crystal & symmetry & case & method & result \\
\hline
triclinic Ba$_{3}$As$_{2}$O$_{6}$ & P$\bar{1}$, triclinic & - & ML-r²SCAN shifted to the HSE06 gap & Δn(λ → ∞) 0.054 \\
tetragonal magnesium gold gallium selenide Mg$_{2}$AuGaSe$_{4}$ & I$\bar{4}$2m, tetragonal & at 300 K & ML-r²SCAN+rVV10 & percentage of κ$_{lat}$ carried by phonon coherences 13.5 \\
Hg0.125Zn0.75Mg0.125S/In0.5Al0.25Ga0.25As0.25P0.75 on InP(110) & - & - & ML-HSE06+SOC & predicted band gap E$_{g}$ of In$_{0.5}$Al$_{0.25}$Ga$_{0.25}$As$_{0.25}$P$_{0.75}$ 1.43 eV \\
rhombohedral ordered Cd$_{0.8}$Mg$_{0.2}$Te & R3m, rhombohedral & - & ML-DFT-r2SCAN & energy harvesting figure of merit in the optimum orientation 0.14 GPa \\
tetragonal Sr$_{8}$P$_{5}$At & I$\bar{4}$, tetragonal & - & ML-r²SCAN+rVV10 & electron effective mass along c 0.51 mₑ \\
BaAuNbS4 & P21/m & - & ML-r²SCAN+rVV10 shifted to the HSE06 gap & n(0) 2.52 \\
NiIr4AuGa2 & P4/mmm & - & ML-DFT-r2SCAN & colour parameter L* 79.8 \\
tetragonal Tb-Pd-Bi compound Tb$_{5}$Pd$_{2}$Bi & I4/mcm, tetragonal & - & ML-DFT-r2SCAN & 450 nm reflectance 38.6 % \\